Provenance: each value below was estimated by a machine-learned model emulating the named method, and none was calculated or measured. Some random noise has been added.

If you need the neutral-pair binding energy (positive when the pair is more stable than its separate neutral parts) for the Re-on-Ti substitution next to a single Li interstitial in TiO2 (I41/amd), ML-estimated HSE06 gives 2.6 eV.
In the case of the Nb-on-La substitution and the Mg-on-Al substitution in adjacent positions in the rhombohedral LaAlO3 lattice, the pair binding strength (energy by which the neutral pair lies below its separate neutral constituents) from ML-estimated HSE06 is 4.40 eV.
The pair binding energy (neutral charge states, negative if unbound) that ML-estimated HSE06 assigns to the 1NN complex of Cu substituting for Sr with Li substituting for Sr in SrTiO3 is 0.7 eV.
When the nearest-neighbour configuration of an interstitial F atom and the Sb-on-P substitution in GaP is treated with ML-estimated HSE06, the binding energy (cost of moving the two defects far apart, all species neutral) is 0.55 eV.
Estimated association energy (energy released on pairing, with all species neutral) for the 1NN complex of a single C atom replacing Mo with substitutional Zn on the Te site in monolayer MoTe2 (ML-estimated HSE06): about 1.8 eV.
If ML-estimated HSE06 is used for GaAs (F-43m) with the Ta interstitial sitting right next to F on the As sublattice, the resulting defect-pair binding energy (all species neutral, positive for attraction) is 1.8 eV.
With exchange and correlation described by ML-estimated HSE06, the binding energy (drop in energy from two distant neutral defects to one neutral pair) for the Al monovacancy as a nearest neighbour of substitutional Ni on the Al site in α-Al2O3 is about 1.8 eV.
For the 1NN complex of the Ge-on-Si substitution with one As atom in place of a host O atom in α-quartz SiO2, the binding energy (energy released when two neutral defects form a neutral pair) expected from ML-estimated HSE06 is 0.7 eV.
For the 1NN complex of B substituting for Si with the Pd-on-Si substitution in SiC (F-43m) (remark: all defects neutral), the pairwise binding energy at the ML-estimated HSE06 level of theory is 0.78 eV.
This section concerns the C-on-O substitution with one F atom in place of a host O atom as its nearest neighbour in Cu2O (Pn-3m), whose neutral binding energy (referenced to the two isolated neutral defects, positive if pairing is favoured) in ML-estimated HSE06 is 2.6 eV.
With exchange and correlation described by ML-estimated HSE06, the pair dissociation energy (energy needed to split the neutral pair into isolated neutral defects) for substitutional Al on the Ti site paired with Si substituting for O at nearest-neighbour distance in rutile TiO2 is 1.03 eV.
For CeO2 containing the O vacancy and Al substituting for Ce as nearest neighbours, the pair stabilization energy (energy saved by combining two neutral defects into a neutral complex) expected from ML-estimated HSE06 is about 1.24 eV.
ML-estimated HSE06 predicts the pairing energy (isolated neutral defects minus neutral pair, positive if bound) for the F interstitial in the first coordination shell of an extra Al atom between lattice sites in litharge-type SnO to be 0.71 eV.
The ML-estimated HSE06 defect-pair binding energy (all species neutral, positive for attraction) for the nearest-neighbour pair of a single B atom replacing Al and Sr substituting for Al in α-Al2O3 is 0.8 eV.
With exchange and correlation described by ML-estimated HSE06, the binding energy (cost of moving the two defects far apart, all species neutral) for SrTiO3 (I4/mcm) with the Co_i defect sitting right next to a single Pd interstitial is about 0.9 eV.
